Surrogate-model predictions

[estimated r²SCAN+rVV10] tetragonal FeNi (101) with a hexagonal Ti (0001) overlayer: work of separation W_sep = 4.84 J m-2